formula & functional & remark & Young's modulus [GPa] \\
\hline
amorphous Ge$_{10}$Sb$_{39}$Te$_{41}$Se$_{10}$ & ML-r2SCAN+rVV10 & a learned potential made the glass & 22.2 \\